{"compound": "K3Li3SnBr8", "space_group": "P-1", "method": "ML-r2SCAN+rVV10", "mh* [m₀]": 3.19}
{"compound": "sodium silver manganese bromide Na2Ag2MnBr6", "space_group": "C2/m", "method": "ML-r2SCAN+U+rVV10", "mh* [m₀]": 1.72}
{"compound": "Ra3Ge3AsAu6Se3S11", "space_group": "P-1", "method": "ML-r2SCAN+rVV10", "mh* [m₀]": 1.74}
{"compound": "C14H9LiN6S", "space_group": "Ama2", "method": "ML-r2SCAN+rVV10", "mh* [m₀]": 4.9}
{"compound": "strontium phosphide Sr3P14", "space_group": "P21/c", "method": "ML-r2SCAN", "mh* [m₀]": 2.47}
{"compound": "C4H2O4Pb", "space_group": "P21/c", "method": "ML-r2SCAN+rVV10", "mh* [m₀]": 3.6}
{"compound": "barium titanium oxide Ba4Ti3O9", "space_group": "P1", "method": "ML-r2SCAN", "mh* [m₀]": 3.7}
{"compound": "AgPaI6", "space_group": "P3", "method": "ML-r2SCAN+rVV10", "mh* [m₀]": 2.10}
{"compound": "K6Fe2O5", "space_group": "Cm", "method": "ML-r2SCAN+U", "mh* [m₀]": 22.4}
{"compound": "calcium tin ruthenium oxide Ca15Sn16RuO48", "space_group": "R3", "method": "ML-r2SCAN", "mh* [m₀]": 15.9}
{"compound": "Cs2Ni3PNO9", "space_group": "Pmn21", "method": "ML-r2SCAN+U", "mh* [m₀]": 12.8}
{"compound": "Rb4Hf12Te5Se33", "space_group": "P-31m", "system": "carriers: holes", "method": "ML-HSE06 with spin-orbit coupling where it matters, averaged at 300 K, over all directions", "⟨mh*⟩ (HSE06) [m₀]": 1.19}
{"compound": "Cu2OBr2", "space_group": "I41/amd", "method": "ML-r2SCAN", "mh* [m₀]": 2.10}
{"compound": "magnesium cadmium selenide MgCdSe2", "space_group": "I-42d", "method": "ML-r2SCAN", "mh* [m₀]": 1.05}
{"compound": "SrZr3O4F6", "space_group": "Fm-3m", "method": "ML-r2SCAN", "mh* [m₀]": 2.89}
{"compound": "calcium hexafluorotitanate", "space_group": "R-3", "method": "ML-r2SCAN", "mh* [m₀]": 14.4}
{"compound": "potassium holmium tantalum oxide K2HoTa5O15", "space_group": "P4/mbm", "method": "ML-r2SCAN", "mh* [m₀]": 2.75}
{"compound": "yttrium zirconium sulfide Y2ZrS5", "space_group": "Pnma", "method": "ML-r2SCAN", "mh* [m₀]": 0.69}
{"compound": "orthorhombic lithium thiogallate", "method": "ML-r2SCAN, averaged at 300 K, over all directions", "⟨mh*⟩ [m₀]": 1.20}
{"compound": "LiRuCl6", "space_group": "C2/m", "method": "ML-r2SCAN+rVV10", "mh* [m₀]": 2.17}
{"compound": "cesium sodium ruthenium fluoride CsNaRuF6", "space_group": "P-4m2", "method": "ML-r2SCAN", "mh* [m₀]": 32.1}
{"compound": "strontium calcium platinum oxide SrCaPt2O6", "space_group": "Immm", "method": "ML-r2SCAN+rVV10", "mh* [m₀]": 1.92}
{"compound": "Sr3Cr2O8", "space_group": "P1", "method": "ML-r2SCAN+U", "mh* [m₀]": 8.2}
{"compound": "Al3Ga2SiTe15", "space_group": "Ima2", "method": "ML-r2SCAN+rVV10", "mh* [m₀]": 1.80}